Machine-learning estimates for known or invented materials

Calculations on Co3Pd4Pt2S12 (Imma, No. 74) with ML-r²SCAN yield a predicted band gap of 0.00 eV.
With ML-r2SCAN and r2SCAN+rVV10, we obtain for Al2Te2Se (Imm2) a static dielectric constant of 8.8.
With ML-r2SCAN+rVV10, we obtain for the Er5Si3N(10-11) surface (P63/mcm, No. 193) a surface energy of 1.59 J/m2.
Calculations on amorphous Ge77Si23 oxide with ML-r2SCAN with HSE06's shift (remark: a learned potential made the glass; this method failed a lab check) yield a predicted Tauc gap of 5.20 eV.
Calculations on an amorphous Sc0.8B0.2O1.29N0.14 gate dielectric on InGaAs2 with ML-r2SCAN with hybrid band edges (remark: a learned potential made the glass; this method failed a lab check) yield an electron barrier of 2.90 eV.
Calculations on Cd (0001) on a Pt2Si (112) (ThH2 structure) substrate with ML-r2SCAN+rVV10 (remark: this method failed a lab check) yield a work of separation of 1.87 J/m².
With ML-r2SCAN+rVV10, we obtain for La2Pt2SnTe (P-4m2, No. 115) a shear modulus of 33.3 GPa.
Calculations on N on Fe's site in Li3FeN2 (I-42d) with ML-DD-RSH-CAM (remark: further charges may be stable) yield a transition level above valence band (+1/0) of 1.65 eV.
With ML-HSE, we obtain for interstitial Te in HgBe7Te8 (F-43m, No. 216) (remark: further charges may be stable) a transition level above valence band (+1/0) of 0.28 eV.
With ML-r²SCAN, we obtain for crystalline Hf3SbN4 on amorphous HfSiO4 (remark: a learned potential made the glass) a unrelaxed work of separation of 1.04 J/m².
With ML-HSE06 + SOC, we obtain for the junction between InAs and Al0.375Ga0.625Sb, pseudomorphic on GaSb(110) (remark: this method failed a lab check) an electron barrier from the first layer into the second of 1.27 eV.
With ML-r2SCAN+rVV10, we obtain for a tetragonal Bi2O2Se (101)/cubic Mg2Sn (111) stack (remark: this method failed a lab check) a work of separation of 1.05 J/m².